Source of all values: a machine-learned model estimating the named method's output, not calculations or measurements. Some random noise has been added.

Surrogate r2SCAN | interstitial Al at the plane of contact between AuGa (relaxed from COD 9008926) and Ge(110) (remark: an idealized interface) | interfacial segregation energy | -2.2 eV
The surrogate r2SCAN value of the minimum segregation energy (interface minus semiconductor interior, at the most favourable site) for Al on a host lattice site in the interfacial region of Cu/Ge(001) (remark: an idealized interface) is -0.5 eV.
Q: What is the surrogate HSE06 interstitial binding energy (relative to the existing neutral cluster and a distant neutral interstitial, positive if bound) for the complex formed when one C atom in an interstitial position joins the N2V complex in germanium? A: 3.1 eV.
The surrogate r2SCAN prediction for the work of adhesion (energy per area to part the interface into relaxed surfaces, leaving the impurity where the energy is lower) of the Au(001)/bixbyite-type Sc2O3(110) interface after the addition of N at 8.8 atoms per nm² (remark: not checked against measurements) is about 0.0 J/m2.
Applied to the Zr interstitial placed at the NbCo2Ga (relaxed from COD 1524143)-on-Si(001) interface (remark: an idealized interface), surrogate r2SCAN gives the segregation energy (final minus initial energy as the dopant leaves the semiconductor interior for the best interface site) as about -3.7 eV.
